Surrogate-model predictions for known or invented materials

When the AlAs0.4375P0.5625–In0.125Al0.875As heterointerface on a (001) In0.375Al0.625As substrate is calculated with ML-HSE06+SOC (remark: this method failed a lab check), the valence band offset of AlAs0.4375P0.5625 with respect to In0.125Al0.875As is -0.2 eV.

We ran ML-DFT-r2SCAN on the interchange of one Al atom and one La atom in La2Au5Al3 intermetallic (Ibam) (charge: 0) and found that its E_f (close antisite pair) is 2.2 eV.

When the (0 0 1) surface plane of Cs2Cd2H6O3F6 (Pnma) (from the bulk band edges) is calculated with ML-r2SCAN+rVV10, the VBM depth below vacuum is 6.7 eV.

We ran ML-DFT-r2SCAN on NiRh2Ir8 intermetallic (C2/m) and found that its shear modulus of elasticity is 197 GPa.

When cubic Li(110)/orthorhombic TiP2S6(100) is calculated with ML-r2SCAN+rVV10 (remark: this method failed a lab check), the work of separation per unit area is 2.0 J m⁻².

When SrCa2Pb4S7 (strontium calcium lead sulfide) (I4/mmm) is calculated with ML-DFT-HSE06, the estimated energy gap is 1.6 eV.

We ran ML-DFT-HSE06 on Ge2Ta2O9 (C2/m) and found that its estimated energy gap is 4.9 eV.

We ran ML-DFT-r2SCAN on a dilute Nb solute in Ti (P63/mmc) and found that its solution energy E_sol (elemental solute reference) is 0.4 eV.

We ran an ML model of a dielectric-dependent hybrid+SOC on the LaAl0.5Sc0.5O3–PbSnO3 heterointerface on a (001) BiAl0.25Sc0.75O3 substrate (remark: this method failed a lab check) and found that its conduction band offset of PbSnO3 with respect to LaAl0.5Sc0.5O3 is -2.6 eV.

When KBaH3 (potassium barium hydride) (Pnma) is calculated with ML-DFT-HSE06, the estimated energy gap is 3.8 eV.

When S_i migration in Zn3BeS4 (zinc beryllium sulfide) (I-42m) (path: the easiest) is calculated with ML-r2SCAN on a learned potential's paths, the Em is 0.4 eV.

We ran ML-r2SCAN+rVV10 on K3RbNi2Se3S6 (C2/c) and found that its effective mass of holes is 5 m_0.

When C4H5ClN2O4 (P21/c) (calculated at 300 K) is calculated with ML-DFT-r2SCAN, the lattice thermal conductivity κ_pure of isotopically pure material is 1.5 W/(m K).

We ran ML-DFT-r2SCAN on a-SiAlON (26 at.% Si, 10.6 at.% Al, 54.5 at.% O and 8.9 at.% N) (remark: a learned potential made the glass) and found that its estimated electronic gap counting tail states is 4.1 eV.

When the Al0.6La0.4O1.5/GaAs interface is calculated with ML-r2SCAN with hybrid band edges (remark: a learned potential made the glass; this method failed a lab check), the conduction band offset of Al0.6La0.4O1.5 with respect to GaAs is 2.2 eV.

When CaLa3Sn12 intermetallic (P4/mmm) is calculated with ML-DFT-r2SCAN, the plasma energy is 5.8 eV.

We ran ML-r2SCAN with HSE06's shift on amorphous zirconium lanthanum lead oxide (La/(Zr+La+Pb) = 0.35, Pb/(Zr+La+Pb) = 0.08) (remark: a learned potential made the glass; this method failed a lab check) and found that its estimated Tauc gap is 4.4 eV.

When the (1 0 0) surface plane of Ca3Zn2Cu intermetallic (Pnma) is calculated with ML-DFT-r2SCAN, the E_surf is 0.7 J m⁻².

When La6Mn2N (P21/c) is calculated with ML-DFT-r2SCAN, the plasma energy is 1.4 eV.

We ran ML-r2SCAN+rVV10 on CuPd(110) on MgWO4(010) (wolframite structure) (remark: this method failed a lab check) and found that its interface separation energy is 0.8 J m⁻².

We ran ML-r2SCAN+U on CaNiTi2O6 (calcium nickel titanium oxide) (C2/c) and found that its bulk modulus B is 103 GPa.

We ran ML-r2SCAN with HSE06's shift on amorphous Ni60Sc40 oxide (remark: a learned potential made the glass; this method failed a lab check) and found that its estimated Tauc gap is 4.4 eV.

We ran ML-DFT-r2SCAN on BaCaAcGeO (P21/m) and found that its estimated energy gap is 0.0 eV.

When Rb2Pu2CuSnCl12 (P-1) is calculated with ML-r2SCAN+rVV10, the effective mass of holes is 12 m_0.

When the (0 1 0) surface plane of PrNdBi10 intermetallic (P21) is calculated with ML-DFT-r2SCAN, the E_surf is 0.4 J m⁻².

When the (0 1 1) surface plane of LaMgN (lanthanum magnesium nitride) (C2/m) is calculated with ML-r2SCAN+rVV10, the workfunction is 2.8 eV.

We ran ML-DFT-PBEsol on Hf7VN8 (hafnium vanadium nitride) (Fm-3m) and found that its heat of formation is -1.8 eV per atom.

When ScAu/ZnTe(110) is calculated with ML-r2SCAN with HSE06 band edges (remark: this method failed a lab check), the n-type SBH is 0.8 eV.

We ran ML-r2SCAN+rVV10 on amorphous Nb73Sr27 oxide (remark: a learned potential made the glass) and found that its E is 62 GPa.

We ran ML-r2SCAN+U on CaMg3Ge2MoO10 (C2/c) (calculated at 300 K) and found that its lattice thermal conductivity κ_pure of isotopically pure material is 5 W/(m K).

We ran ML-DFT-HSE06 on a-Se-Sb-Ge (14 at.% Sb and 14 at.% Ge, balance Se) (remark: a learned potential made the glass) and found that its estimated gap without tail states is 2.0 eV.

We ran an ML model of a learned potential on a-Se-Te-Ga-Al (26 at.% Te, 8 at.% Ga and 8 at.% Al, balance Se) and found that its mass density is 4.7 g/cm³.